Machine-learning estimates, not calculations

According to ML-predicted r2SCAN+rVV10, the PdGe(111)/BeO(10-10) interface (remark: this method failed a lab check: work of separation) has a work of separation of 0.8 J/m².

At the ML-predicted r2SCAN+rVV10 level, the Ba2Bi2O5(100)/Zr3GeO8(101) interface shows a work of separation of 1.2 J/m².

According to ML-predicted r2SCAN+rVV10, Fm-3m Ca(100) on I4/mmm Sr2TiO4(110) (remark: this method failed a lab check: work of separation) has a work of separation of 1.2 J/m².

According to ML-predicted r2SCAN+rVV10, TiAl(101) on MgWO4(010) (wolframite structure) (remark: this method failed a lab check: a work of adhesion's change between two substrates) has a work of separation of 1.4 J/m².

At the ML-predicted r2SCAN+rVV10 level, the CoSi(110)/HfSe3(001) interface (remark: this method failed a lab check: work of separation) shows a work of separation of 0.7 J/m².

At the ML-predicted r2SCAN+rVV10 level, the AlSb(110)/Cu2SnS3(010) interface shows a work of separation of 1 J/m².

According to ML-predicted r2SCAN+rVV10, Fe(110) on RuB2(210) (ruthenium diboride structure) (remark: this method has passed no lab check, and failed one on pairs that react) has a work of separation of 3.8 J/m².

According to ML-predicted r2SCAN+rVV10, the PtCoO2(0001)/TlBiS2(0001) interface (remark: this method failed a lab check: work of separation) has a work of separation of 1.3 J/m².

According to ML-predicted r2SCAN+rVV10, the NiSi2(111)/Co2AlSi2(11-20) interface has a work of separation of 2.6 J/m².

According to ML-predicted r2SCAN+rVV10, the Ti6O(10-10)/HfTe2(0001) interface has a work of separation of 1.9 J/m².

At the ML-predicted r2SCAN+rVV10 level, La(111) on ScB2(10−11) (remark: this method has passed no lab check, and failed one on pairs that react) shows a work of separation of 2.4 J/m².

According to ML-predicted r2SCAN+rVV10, the MoB(001)/Nb3Al2C(100) interface has a work of separation of 4.3 J/m².

According to ML-predicted r2SCAN+rVV10, the LiBr(110)/Ca3AsN(100) interface has a work of separation of 0.7 J/m².

According to ML-predicted r2SCAN+rVV10, Fm-3m HfN(100) on P63/mmc NiAs(10-11) has a work of separation of 2.5 J/m².

At the ML-predicted r2SCAN+rVV10 level, P63/mmc Zr2InN(0001) on P63/mmc Ru2B3(10-12) shows a work of separation of 4.8 J/m².

According to ML-predicted r2SCAN+rVV10, the HgIn(01-12)/Mo3B2(100) interface has a work of separation of 2.6 J/m².

At the ML-predicted r2SCAN+rVV10 level, I-42d CuInS2(110) on P4/nmm NdOCl(001) shows a work of separation of 0.3 J/m².

According to ML-predicted r2SCAN+rVV10, the NbIr3(100)/LaRu2(100) interface has a work of separation of 4.7 J/m².

According to ML-predicted r2SCAN+rVV10, P63/mcm Ta5N6(0001) on P6/mmm ThNi2(0001) has a work of separation of 2.8 J/m².

At the ML-predicted r2SCAN+rVV10 level, the AlSb(110)/BaAgP(10-10) interface shows a work of separation of 0.9 J/m².

According to ML-predicted r2SCAN+rVV10, the Ta5B6(010)/FeRh(110) interface has a work of separation of 5.1 J/m².

At the ML-predicted r2SCAN+rVV10 level, P63/mmc Zr(10-11) on Fd-3m LiZn(100) shows a work of separation of 2.4 J/m².

According to ML-predicted r2SCAN+rVV10, P4/mmm CoPt(001) on Fm-3m ZrB12(100) has a work of separation of 5.1 J/m².

According to ML-predicted r2SCAN+rVV10, the FePt(001)/Ni3Si(100) interface has a work of separation of 4.6 J/m².